Approximate values from a learned model for real and hypothetical materials (not calculations)

Calculations on Y5NS4 (I4/mmm) with ML-r2SCAN yield a formation energy of -2.1 eV/atom.